Compound  Space group  Functional  Result
AlₓGa₁₋ₓAs (x = 0.8125)/In₀.₃₁₂₅Ga₀.₆₈₇₅As₀.₆₂₅P₀.₃₇₅ heterojunction, coherently strained to (001)-oriented InP  -  ML-HSE06+SOC  estimated bandgap of Al₀.₈₁₂₅Ga₀.₁₈₇₅As 1.61 eV
HfCa₇N₆  Ibam  ML-r²SCAN shifted to the HSE06 gap  589 nm refractive index 2.49
Ga₅Co₁₀Ge₁₀Bi₃  P4/mmm  ML-r²SCAN  ε2 at 0.5 eV excluding the intraband (Drude) term 44.9
SiGaTeO₆  C2/c  ML-r²SCAN  zero-point energy (ZPE) 81 meV/atom
Zr₃Ti₃Sb₂  R32  ML-r²SCAN  electrical resistivity times electron mean free path (ρ·λ) for transport along the best axis 15.3 ×10⁻¹⁶ Ω m²
Mg₃NiY₄  P4/mmm  ML-r²SCAN  ε2 at 1.25 eV excluding the intraband (Drude) term 18.4
ullmannite-type IrBiS  -  ML-r²SCAN  ΣI_IR 563 km/mol
MgHfSi  P6₃/mmc  ML-r²SCAN  ε2 at 2 eV excluding the intraband (Drude) term 20.2